Calculated results with some random noise added

compound & symmetry & case & method & remark & result \\
\hline
diamond cubic Si & - & Sb_Si-Si_i complex & approximate HSE06 & - & charge-neutral pair binding energy 0.26 eV \\
4H-SiC & P63mc & C on Si's site next to Mg on Si's site & approximate HSE06 & - & binding energy (positive if they attract) (C_Si(0) + Mg_Si(+1) → C_Si–Mg_Si(+1)) -0.03 eV \\
monoclinic HfO2 & - & Nb_Hf-V_O pair & approximate HSE06 & - & stabilization energy of the pair in Nb_Hf(0) + v_O(0) → Nb_Hf–v_O(0) 0.61 eV \\
wurtzite GaN & - & Li_Ga-Mn_Ga pair & approximate HSE06 & - & charge-neutral pair binding energy 1.12 eV \\
α-Al2O3 & - & Mg substituting for Al next to the La_Al substitutional defect & approximate HSE06 & the host may rearrange around La_Al–Mg_Al(+1) & binding energy of the pair in charge state +1 0.84 eV \\
HfZrO4 & Pc & interstitial O paired with interstitial O, an ordered alloy & approximate HSE06 & O_i–O_i(-4) may not be converged & binding energy (positive if they attract) (O_i(-2) + O_i(-2) → O_i–O_i(-4)) 0.54 eV \\
monoclinic ZrO2 & - & substitutional Si on the Zr site adjacent to the F_i defect & approximate HSE06 & Si_Zr–F_i can rearrange into a lower defect; F_i can rearrange into a lower defect & pair binding energy at total charge -1 0.97 eV \\